ML-r²SCAN predicts that crystalline Mg3NbN4 on top of amorphous Al2O3 (remark: a learned potential made the glass) has a unrelaxed work of separation of 2.53 J/m². ML-r²SCAN gives VW on top of amorphous ZrO2, interfacial oxygen 2 nm⁻² (remark: a learned potential made the glass) a unrelaxed work of separation of 3.62 J/m². ML-r²SCAN predicts that CoSb on amorphous HfSiO4 with 7 O/nm² between them (remark: a learned potential made the glass) has a unrelaxed work of separation of 1.17 J/m². ML-r²SCAN predicts that crystalline MoWN2 on amorphous Al2O3 with 2 O/nm² between them (remark: a learned potential made the glass) has a unrelaxed work of separation of 2.60 J/m².